Estimates, from a fitted model

For each compound: ML-estimated melting point [kelvins]; ML-estimated polycrystalline bulk modulus [GPa]
CrSiAu [Pnma] is 1269 130
Nb₄Si₃Pt₃Se₂₁ is 1184 37
TlCdPd₃ is 1277 130
Sb₂Au₃ is 838 90
KAgAuCl₅ is 572 18
ScCuOSe is 1644 90
AlRe [P2₁3] is 2267 230
GdCo [Pm-3m] is 1316 67
SB₂ is 1909 130
Dy₂₆Mn₈Al₉ is 1236 60
Ge8Nb3 is 1558 140
Fe₀.₇₅Cr₂.₂₅Si is 1788 180
MnAlSbTe4 is 965 28
Yb₂Si is 1453 48
CsSn2SbO6 is 1407 80
VSe₁.₅₃O₀.₄₇ is 1124 41
I₂O₇ is 465 28
Br₄MoO is 444 13
La₇CePb₃ is 1497 41
Dy₂₆In₉Pd₈ is 1327 63
I₁.₉Cs₀.₁TeBr₆ is 403 9
CaAu is 1319 52
K2CeBr5 is 893 17
AlBEuTe4 is 1081 27
Rb₂GdBr₅ is 912 16
CrK(PO₃)₂ is 1347 52
F₁₁GeLu₃ is 1145 90
Rb₃TbCl₆ is 1073 16
BaBrCl is 1115 32
LaBi₂Se₂I₃Cl₂ is 870 25
K3AsI6 is 617 11
ScSmS₃ is 1750 80